README: all listed values are machine-learned estimates of what the stated method would give and should not be cited as calculations or measurements. Some random noise has been added.

For a system consisting of a pair of adjacent defects in In2O3 comprising Li on the In sublattice and a single La atom replacing In, the estimated HSE06 pairing energy (isolated neutral defects minus neutral pair, positive if bound) is 0.49 eV.
For a complex of P substituting for O and interstitial Ag at nearest-neighbour separation in rutile TiO2 (remark: all defects neutral), the defect-defect binding energy at the estimated HSE06 level of theory is 2.3 eV.
When Pd at a site normally held by Be with the Cl-on-O substitution as its nearest neighbour in wurtzite BeO is treated with estimated HSE06, the neutral-pair binding energy (positive when the pair is more stable than its separate neutral parts) is 2.2 eV.
Question: For the Bi-on-P substitution adjacent to the F-on-P substitution in InP (F-43m), what is the binding energy (separated minus paired, all defects neutral) in estimated HSE06? Answer: 0.64 eV.
For the defect binding energy (pair and separate parts all uncharged, positive means bound) of monolayer WSe2 containing the Pd adatom and the Fe_W substitutional defect as nearest neighbours, estimated HSE06 yields 1.7 eV.
The estimated HSE06 number for the pair binding strength (energy by which the neutral pair lies below its separate neutral constituents) of the nearest-neighbour configuration of substitutional Pd on the Zr site and the W_i defect in zircon, ZrSiO4 is 7.4 eV.
If you need the pairwise binding energy for a complex of a single Cu atom replacing C and Ca on the C sublattice at nearest-neighbour separation in C (remark: all defects neutral), estimated HSE06 gives about 2.55 eV.
In the estimated HSE06 description of the nearest-neighbour configuration of an interstitial Ta atom and the C_i defect in anatase TiO2, the neutral-pair binding energy (positive when the pair is more stable than its separate neutral parts) is 2.4 eV.
We report the estimated HSE06 pair binding energy (energy of the isolated neutral defects minus that of the neutral pair) for the nearest-neighbour configuration of substitutional Sb on the O site and the Cr interstitial in θ-Al2O3 as 4.46 eV.
The estimated HSE06 value of the binding energy (cost of moving the two defects far apart, all species neutral) for an extra Au atom between lattice sites in the first coordination shell of the Ti interstitial in Y2O3 is 3.3 eV.
With exchange and correlation described by estimated HSE06, the neutral-pair binding energy for the nearest-neighbour pair of an extra Al atom between lattice sites and an extra Ag atom between lattice sites in InGaAs2 (P-4m2) is 0.3 eV.
This section concerns polar orthorhombic HfO2 with an interstitial Fe atom sitting right next to the Zr interstitial, whose binding energy (neutral pair relative to its separate neutral parts, positive if bound) in estimated HSE06 is 0.75 eV.
For an extra Li atom between lattice sites taken up by the P monovacancy in zinc-blende GaP, the binding energy (separated minus paired, all defects neutral) at the estimated HSE06 level of theory is about 1.4 eV.
Property: binding energy (drop in energy from two distant neutral defects to one neutral pair); system: rock-salt MgO with Pd at a site normally held by Mg sitting right next to the F-on-O substitution; estimated HSE06 value: 2.9 eV.
The predicted pair binding strength (energy by which the neutral pair lies below its separate neutral constituents) for Sn at a site normally held by Si next to the Fe-on-Si substitution in orthorhombic Si2N2O, using estimated HSE06, is 1.3 eV.
Note on the Zn_i defect as a nearest neighbour of an interstitial vanadium atom in Si3N4 (P63/m): binding energy (cost of moving the two defects far apart, all species neutral) with estimated HSE06 is 1.42 eV.
